Formula	Symmetry	Method	Bulk modulus [GPa]
Co3Pd2Zn2	R-3m	ML-r2SCAN meta-GGA	164